Surrogate-model predictions for real and hypothetical materials (not calculations):

Calculations on Sr2Li3Ti10GaFe6 (space group P21/m) with ML-DFT (r2SCAN) yield a resistivity times mean free path of 34.3 ×10⁻¹⁶ Ω m². With ML-DFT (r2SCAN), we obtain for Au<sub>4</sub>Gd<sub>3</sub>Ge<sub>4</sub> (space group Immm) a resistivity times mean free path of 35.8 ×10⁻¹⁶ Ω m². With ML-DFT (r2SCAN), we obtain for Al<sub>13</sub>Co<sub>3</sub>La<sub>2</sub>PdSr (space group C2/c) a resistivity times mean free path of 30.3 ×10⁻¹⁶ Ω m². With ML-DFT (r2SCAN), we obtain for Fe<sub>6</sub>GeY<sub>12</sub> (space group Im-3) a resistivity times mean free path of 37.9 ×10⁻¹⁶ Ω m². Calculations on Co<sub>5</sub>La<sub>12</sub>Ni (space group C2/m) with ML-r²SCAN+rVV10 yield a resistivity times mean free path of 21.7 ×10⁻¹⁶ Ω m². Calculations on Al<sub>6</sub>Zn<sub>3</sub>Zr<sub>2</sub> (space group P4/mmm) with ML-DFT (r2SCAN) yield a resistivity times mean free path of 17.2 ×10⁻¹⁶ Ω m². Calculations on C<sub>3</sub>Er<sub>2</sub>Y<sub>2</sub> (space group C2/m) with ML-DFT (r2SCAN) yield a resistivity times mean free path of 123 ×10⁻¹⁶ Ω m². Calculations on tungsten monoboride (space group Cmcm) with ML-DFT (r2SCAN) yield a resistivity times mean free path of 7.4 ×10⁻¹⁶ Ω m². With ML-DFT (r2SCAN), we obtain for YSr3Al7 (space group R-3c) a resistivity times mean free path of 26.2 ×10⁻¹⁶ Ω m². With ML-DFT (r2SCAN), we obtain for GaInLa<sub>4</sub>Pd<sub>4</sub>Sc<sub>4</sub>Si<sub>2</sub> (space group P1) a resistivity times mean free path of 36.1 ×10⁻¹⁶ Ω m². Calculations on LaPa2Se6 (space group Immm) with ML-r²SCAN+rVV10 yield a resistivity times mean free path of 64.8 ×10⁻¹⁶ Ω m². Calculations on Al<sub>2</sub>BaMoPt (space group I4mm) with ML-DFT (r2SCAN) yield a resistivity times mean free path of 20.3 ×10⁻¹⁶ Ω m². Calculations on Al<sub>9</sub>Ni<sub>3</sub>Y<sub>2</sub> (space group C2/c) with ML-DFT (r2SCAN) yield a resistivity times mean free path of 30.1 ×10⁻¹⁶ Ω m². Calculations on Al<sub>2</sub>GePdV<sub>9</sub>W<sub>3</sub> (space group Pmn2<sub>1</sub>) with ML-DFT (r2SCAN) yield a resistivity times mean free path of 19.4 ×10⁻¹⁶ Ω m². Calculations on ErInPt (space group P-62m) with ML-DFT (r2SCAN) yield a resistivity times mean free path of 14.8 ×10⁻¹⁶ Ω m². Calculations on CaSc2Sn2 (space group I4/mmm) with ML-DFT (r2SCAN) yield a resistivity times mean free path of 43.3 ×10⁻¹⁶ Ω m². Calculations on Zr3AlSe2 (space group P63/mmc) with ML-DFT (r2SCAN) yield a resistivity times mean free path of 26.6 ×10⁻¹⁶ Ω m². With ML-DFT (r2SCAN), we obtain for MgSn<sub>6</sub>Y<sub>8</sub>Zn<sub>3</sub> (space group P-4m2) a resistivity times mean free path of 36.8 ×10⁻¹⁶ Ω m². Calculations on MoCr2RhAl2 (space group P4mm) with ML-DFT (r2SCAN) yield a resistivity times mean free path of 25.6 ×10⁻¹⁶ Ω m². With ML-DFT (r2SCAN), we obtain for BaCaCuGeSi<sub>2</sub> (space group Fmmm) a resistivity times mean free path of 81 ×10⁻¹⁶ Ω m². Calculations on BiNi<sub>4</sub>Zn<sub>2</sub> (space group P2/m) with ML-DFT (r2SCAN) yield a resistivity times mean free path of 12.1 ×10⁻¹⁶ Ω m². With ML-DFT (r2SCAN), we obtain for CaCo<sub>8</sub>Y<sub>3</sub> (space group R3m) a resistivity times mean free path of 17.7 ×10⁻¹⁶ Ω m². Calculations on AuBa<sub>5</sub>Pd (space group C2/c) with ML-DFT (r2SCAN) yield a resistivity times mean free path of 59.2 ×10⁻¹⁶ Ω m². Calculations on AgCu<sub>3</sub>Fr<sub>4</sub>Mn<sub>2</sub>Se<sub>10</sub> (space group R3m) with ML-r²SCAN+rVV10 yield a resistivity times mean free path of 69 ×10⁻¹⁶ Ω m². Calculations on Ni<sub>5</sub>VZn (space group P4/mmm) with ML-DFT (r2SCAN) yield a resistivity times mean free path of 16.3 ×10⁻¹⁶ Ω m². With ML-DFT (r2SCAN), we obtain for InMg<sub>3</sub>Ni<sub>3</sub> (space group R-3m) a resistivity times mean free path of 12.4 ×10⁻¹⁶ Ω m². With ML-DFT (r2SCAN), we obtain for Ba3Pd2Au2P4 (space group P-3m1) a resistivity times mean free path of 30.3 ×10⁻¹⁶ Ω m². Calculations on GaLa<sub>2</sub>Mg<sub>2</sub>Sc<sub>5</sub> (space group P4/mbm) with ML-DFT (r2SCAN) yield a resistivity times mean free path of 26.7 ×10⁻¹⁶ Ω m². With ML-DFT (r2SCAN), we obtain for AcRu4P3 (space group P4/mmm) a resistivity times mean free path of 13.5 ×10⁻¹⁶ Ω m². With ML-DFT (r2SCAN), we obtain for CdGe<sub>2</sub>Pt<sub>2</sub>Zr (space group P-3m1) a resistivity times mean free path of 14.5 ×10⁻¹⁶ Ω m². With ML-DFT (r2SCAN), we obtain for ErFe4Al9W6 (space group P4_2/nmc, No. 137) a resistivity times mean free path of 28.7 ×10⁻¹⁶ Ω m². With ML-DFT (r2SCAN), we obtain for Ga<sub>9</sub>La<sub>8</sub>Sn<sub>12</sub>W<sub>3</sub> (space group Cm) a resistivity times mean free path of 42.9 ×10⁻¹⁶ Ω m².